Approximate values: calculated results with some random noise added.

Approximate DFT-HSE06 | Sc in place of Ga or In at the interface of In0.5Ga0.5As on InP(001) (1.43×10¹⁴ per cm²) | segregation energy (from the interior of In0.5Ga0.5As) | -0.29 eV
Note that the approximate DFT-HSE06 segregation energy (from the interior of Ge) for GaAs on Ge(110) with Mg incorporated on Ge sites at the interface (1.46×10¹⁴ per cm²) is about -0.47 eV.
For reference, the approximate DFT-r2SCAN segregation energy (from the interior of GaAs) for Sb in place of As at the interface of In0.25Ga0.75As on GaAs(001) (1.56×10¹⁴ per cm²) is -0.01 eV.
The table lists the approximate DFT-HSE06 segregation energy (from the interior of In0.5Ga0.5As) for Al in place of Ga or In at the interface of In0.5Ga0.5As on InP(001) (1.43×10¹⁴ per cm²) as -0.20 eV.
Modelling In_Ge or In_Si at the Si$_{0.5}$Ge$_{0.5}$/Si(110) interface (1.19×10¹⁴ per cm²) (remark: the alloy is an ordered stand-in) with approximate DFT-r2SCAN, one finds that the segregation energy (from the interior of Si) is -0.21 eV.
In the approximate DFT-HSE06 description of Be_Ge or Be_Si at the Si$_{0.75}$Ge$_{0.25}$/Si(001) interface (1.69×10¹⁴ per cm²) (remark: the alloy is an ordered stand-in), the segregation energy (from the interior of Si0.75Ge0.25) is about 0.09 eV.
For the segregation energy (from the interior of Ge) of substitutional B on Ge or Si sites at the Si$_{0.5}$Ge$_{0.5}$/Ge(001) interface (1.55×10¹⁴ per cm²) (remark: the alloy is an ordered stand-in), approximate DFT-HSE06 yields about 0.03 eV.
For a substitutional Sn impurity (Ge or Si site) at the Ge-on-Si(110) interface (1.59×10¹⁴ per cm²), we find the approximate DFT-r2SCAN segregation energy (from the interior of Ge) to be -0.04 eV.
For the segregation energy (from the interior of Si0.5Ge0.5) for interstitial hydrogen at the interface of Si$_{0.5}$Ge$_{0.5}$ grown on (110)-oriented silicon (1.19×10¹⁴ per cm²) (remark: the alloy is an ordered stand-in), the approximate DFT-r2SCAN value is -0.06 eV.
For a substitutional Se impurity (Ge or Si site) at the Ge-on-Si(001) interface (1.69×10¹⁴ per cm²), the segregation energy (from the interior of Ge) at the approximate DFT-HSE06 level of theory is about -0.14 eV.
The approximate DFT-HSE06 value of the segregation energy (from the interior of GaAs) for the Sc-for-Ga or Sc-for-In substitution at the heterointerface of In$_{0.25}$Ga$_{0.75}$As on (001)-oriented GaAs (1.56×10¹⁴ per cm²) is about -0.28 eV.
The table lists the approximate DFT-HSE06 segregation energy (from the interior of GaAs) for the Bi-for-As or Bi-for-P substitution at the heterointerface of In$_{0.5}$Ga$_{0.5}$P on (001)-oriented GaAs (1.56×10¹⁴ per cm²) as 0.06 eV.
The approximate DFT-r2SCAN value of the segregation energy (from the interior of InP) for the C-for-As or C-for-P substitution at the heterointerface of In$_{0.5}$Al$_{0.5}$As on (001)-oriented InP (1.43×10¹⁴ per cm²) is about -0.25 eV.
Approximate DFT-r2SCAN segregation energy (from the interior of AlN) for Se in place of N at the interface of AlN on GaN(0001) (2.85×10¹⁴ per cm²): -0.87 eV.
